Properties predicted by machine learning for known or invented materials (not first-principles results).

ScNi$_{2}$Ga on top of beryllium telluride (110) was studied in ML-r²SCAN, where its interfacial energy equals -0.05 J m⁻². Within ML-r²SCAN, antimony on top of gallium arsenide (001) is found to have an interfacial energy of 0.61 J m⁻². Within ML-r²SCAN, LaRh3 on AlN(0001) is found to have an interfacial energy of 1.55 J m⁻². VSi2 on Ga2AsP(001) was studied in ML-r²SCAN, where its interfacial energy equals 1.63 J m⁻².